Values estimated by a neural network for real and hypothetical materials:

Crystal & Symmetry & Case & Theory & Remark & Result \\
\hline
Pt3GaC4 & Pm-3m & Ga and Pt on each other's sites, charge: 0 & ML-r2SCAN meta-GGA & - & energy to exchange two nearby atoms 0.67 eV \\
SnTeSe & P2$_1$/m & - & ML-r2SCAN+D4 & - & bulk modulus 25.1 GPa \\
Zr & P63/mmc & dilute Mg solute & ML-r2SCAN meta-GGA & - & heat of solution from its element 0.23 eV \\
Y$_2$V$_3$GaCu$_3$O$_{15}$ & P$\bar{1}$ & - & ML-r2SCAN meta-GGA & without LO-TO splitting & top optical phonon 914 cm⁻¹ \\
amorphous hafnium lanthanum silicon oxynitride (La/(Hf+La+Si) = 0.1, Si/(Hf+La+Si) = 0.1, N/(N+O) = 0.37) & - & - & ML-r2SCAN+rVV10 & a learned potential made the glass & Young's modulus 145 GPa \\
Tl in Al at 700 K & - & - & ML-r2SCAN meta-GGA & - & free energy of segregation to grain boundaries -0.75 eV \\
ZrGa2 on GaSb(001) & - & - & ML-r2SCAN meta-GGA & - & interface energy 0.90 J/m² \\
CaZr0.5Hf0.5O3/PbHf0.75Ti0.25O3 on BaTi0.25Ge0.75O3(001) & - & - & an ML model of a dielectric-dependent hybrid + spin-orbit coupling & this method failed a lab check & electron barrier from the first layer into the second -1.89 eV \\
Al2 Br6 I2 Ti1 & No. 157 & - & ML-r2SCAN+U+rVV10 & - & mean electron mass 17.8 electron masses \\
Zr$_5$Al$_5$Ga$_2$ & R$\bar{3}$ & - & ML-r2SCAN meta-GGA & - & plasma frequency 2.57 eV \\
Pb(001)/Li$_3$PO$_4$(010) (lithiophosphate type) interface & - & - & ML-r2SCAN+rVV10 with HSE06 band edges & - & electron barrier 4.47 eV \\
MgHfN2 & I41/amd & - & ML-r2SCAN, quasi-harmonic to first order & - & mean linear thermal expansion at 300 K by r2SCAN 8.4 10⁻⁶/K \\
K$_4$MnVMo$_5$O$_{19}$ & P$\bar{6}$m2 & - & ML-r2SCAN+U & - & energy of formation -2.14 eV per atom \\
(116)-oriented ZrZn$_{12}$ surface & I4/mmm & - & ML-r2SCAN meta-GGA & - & surface energy 1.24 J/m² \\
Li3AlN2 & I41/amd & - & ML-HSE06 hybrid DFT & - & estimated band gap 4.17 eV \\
Mn$_8$O$_{13}$ & R$\bar{3}$ & - & ML-DD-RSH-CAM & - & estimated band gap 1.93 eV \\
Nb$_5$B$_6$ & Cmmm & B vacancy migration, path: the easiest & ML-r2SCAN on a learned potential's paths & - & migration barrier 1.56 eV \\
Li$_7$Y$_7$V$_5$Fe$_5$Si$_{13}$ & Pnma & - & ML-r2SCAN meta-GGA & - & bulk modulus 85 GPa \\
InSbS$_3$ & R3m & - & ML-r2SCAN+rVV10 & - & mean lattice thermal conductivity with one isotope of each element at 300 K by the Boltzmann equation in r2SCAN 1.58 W/(m K) \\
C8H3IO4Zn & P21/c & - & ML-HSE06 hybrid DFT & - & estimated band gap 3.88 eV \\
Yb$_3$Ge$_5$/CdS(10$\bar{1}$0) stack & - & - & ML-r2SCAN with HSE06 band edges & this method failed a lab check & electron barrier -0.19 eV \\
Eu$_2$Cu$_2$NiF$_{12}$ & P$\bar{1}$ & - & ML-r2SCAN+U & - & mean electron mass 17.5 electron masses \\
Co alloyed with In (T = 450 K) & - & - & ML-r2SCAN meta-GGA & - & free energy of segregation to grain boundaries -0.68 eV \\
largely disordered BeZr electrode on amorphous HfO$_2$ & - & - & ML-r2SCAN meta-GGA & a learned potential made the glass & unrelaxed work of separation 3.85 J/m² \\